Approximate values from a learned model for materials that may not exist (not calculations)

Within ML-r2SCAN+U, Pd₂NiTeO₆ (P31m, no. 157) is found to have a hole mass of 3.3 m_e.
Within ML-r2SCAN+rVV10, KLaGeS₄ (P2₁/m, no. 11) is found to have a hole mass of 0.93 m_e.
Within ML-r²SCAN, K₅Gd₃Dy₂F₂₀ (P4/mmm, no. 123) is found to have a hole mass of 15.5 m_e.
Ca₄SnO₅ (P4/n, no. 85) was studied in ML-r²SCAN, where its hole mass equals 0.68 m_e.
Within ML-r²SCAN, TlSm₂OsO₆ (P2₁/c, no. 14) is found to have a hole mass of 5.0 m_e.
Within ML-r²SCAN, LiSm2YTe5 (Immm) is found to have a hole mass of 0.47 m_e.
Within ML-r²SCAN, Sr2VO4F (Pc) is found to have a hole mass of 7.8 m_e.
Within ML-r²SCAN, Sm₂CrGa₂O₉ (C2/c, no. 15) is found to have a hole mass of 5.4 m_e.
Within ML-r2SCAN+U, Sn2CrO4 (P-1) is found to have a hole mass of 1.49 m_e.
Within ML-r2SCAN+rVV10, C₁₂H₁₄AgN₇O₃ (C2/c, no. 15) is found to have a hole mass of 7.4 m_e.
Ba₃Sr₂In₂Se₆ (R3̄m, no. 166) was studied in ML-r2SCAN+rVV10, where its hole mass equals 0.69 m_e.
Ce2Th9SnO24 (I-43m) was studied in ML-r²SCAN, where its hole mass equals 3.16 m_e.
Ga₃YN₄ (Cm, no. 8) was studied in ML-r²SCAN, where its hole mass equals 2.43 m_e.
Within ML-r²SCAN, CsLiRhF₆ (P1, no. 1) is found to have a hole mass of 22.5 m_e.
Within ML-r²SCAN, PrMoO4 (C2/c) is found to have a hole mass of 5.8 m_e.
C22H30N4O12Zn3 (P-1) was studied in ML-r2SCAN+rVV10, where its hole mass equals 11.9 m_e.
Within ML-r2SCAN+rVV10, C₁₇H₁₅Bi₃OS (P1̄, no. 2) is found to have a hole mass of 3.8 m_e.
Within ML-r²SCAN, Cu₃GaAl₂O₆ (P3̄m1, no. 164) is found to have a hole mass of 2.95 m_e.
O22H3 (P-1) (carriers: holes) was studied in ML-HSE06 with spin-orbit coupling where it matters, averaged at 300 K, where its mean hole mass in HSE06 equals 5.5 mₑ.
Within ML-r²SCAN, C₇H₆O₂S₅ (P2₁, no. 4) is found to have a hole mass of 6.6 m_e.
ZnCdGa₈As₈Se₂ (P2₁/m, no. 11) was studied in ML-r2SCAN+rVV10, where its hole mass equals 0.43 m_e.
Within ML-r²SCAN, Rb₆Na₆Si₄Te₇S₇ (C2/c, no. 15) is found to have a hole mass of 3.03 m_e.
Ga₂Ge₄Se₅O₆ (P1̄, no. 2) was studied in ML-r²SCAN, where its hole mass equals 1.91 m_e.
CsSbClF₃ (I4̄2m, no. 121) was studied in ML-r²SCAN, where its hole mass equals 2.62 m_e.